Estimates for ideal, clean interfaces

{"formula": "P63/mmc Cd(10-10) on R-3m Y2C(10-14)", "xc": "ML-r2SCAN+rVV10", "work per unit area to separate the interface into two free surfaces [J/m2]": 1.84}
{"formula": "YNi2(100)/V(110)", "xc": "ML-r2SCAN+rVV10", "work per unit area to separate the interface into two free surfaces [J/m2]": 4.11}